These calculated values have been blurred a little, so none is exact.

Evaluating the Eb (neutral defects, positive if bound) for the complex formed by a C atom occupying an As lattice site and a Te atom occupying an As lattice site in AlAs with approximate DFT-HSE06 gives 2.1 eV.
In this work, the Eb (neutral defects, positive if bound) for the complex formed by an As atom occupying a Si lattice site and a N interstitial in 4H-SiC (P6₃mc) (remark: N_i can rearrange into a lower defect) at the approximate DFT-HSE06 level is 1.48 eV.
Here the Eb (neutral defects, positive if bound) for the complex formed by a P atom occupying a Te lattice site and a P atom occupying a Te lattice site in CdTe (remark: the host may rearrange around P_Te–P_Te(0)) is given by approximate DFT-HSE06 as about 0.6 eV.
In approximate DFT-HSE06, the Eb (neutral defects, positive if bound) associated with the complex formed by a H interstitial and a H interstitial in CuAu-I ordered In₀.₅Ga₀.₅As (P-4m2, an ordered alloy) is 1.67 eV.
What does approximate DFT-HSE06 give for the Eb (neutral defects, positive if bound) of the complex formed by a Ga atom occupying a Ti lattice site and a Nb atom occupying a Ti lattice site in rutile TiO₂ (remark: sensitive to the host's soft mode)? 2.74 eV.
At the approximate DFT-HSE06 level, the Eb (neutral defects, positive if bound) for the complex formed by a N atom occupying an O lattice site and a Sn atom occupying a Zn lattice site in ZnO is about 2.73 eV.
Applied to the complex formed by a Ge atom occupying a Si lattice site and a Ti atom occupying a Si lattice site in 4H-SiC, approximate DFT-HSE06 gives the Eb (neutral defects, positive if bound) as about -0.39 eV.
With exchange and correlation described by approximate DFT-HSE06, the Eb (neutral defects, positive if bound) for the complex formed by a Se atom occupying an As lattice site and a Si atom occupying an As lattice site in GaAs is 1.40 eV.
For a system consisting of the complex formed by a F atom occupying an O lattice site and a H interstitial in corundum (Al₂O₃), the approximate DFT-HSE06 Eb (neutral defects, positive if bound) is 4.1 eV.
Here the Eb (neutral defects, positive if bound) for Ge on Ga's site next to Si on Ga's site in wurtzite GaN (P63mc) is given by approximate DFT-HSE06 as about -0.56 eV.
According to approximate DFT-HSE06, the Eb (neutral defects, positive if bound) for the complex formed by a F atom occupying an O lattice site and a Si atom occupying a Ga lattice site in InGaZnO₄ (P2/m, an ordered alloy) equals about -0.51 eV.
Next is the complex formed by a C atom occupying a Si lattice site and a Ge atom occupying a Si lattice site in β-Si₃N₄ (P6₃/m), where approximate DFT-HSE06 puts the Eb (neutral defects, positive if bound) at 1.0 eV.
For the Eb (neutral defects, positive if bound) of the complex formed by a Ca atom occupying a Ga lattice site and a Cl atom occupying an O lattice site in beta-Ga₂O₃, approximate DFT-HSE06 yields 4.00 eV.
As for the complex formed by a Be atom occupying a Ga lattice site and a Se atom occupying an As lattice site in GaAs, the Eb (neutral defects, positive if bound) with approximate DFT-HSE06 comes out at 2.15 eV.
